Rough figures, taken from calculations and perturbed at random

approximate HSE gives the V_{Si}–Ga_{Si} complex in 4H-SiC (remark: Ga_Si–v_Si(0) can rearrange into a lower defect; Ga_Si–v_Si(-1) can rearrange into a lower defect; Ga_Si–v_Si can rearrange into a lower defect) a trap level E_t − E_v (0/−) of 1.46 eV.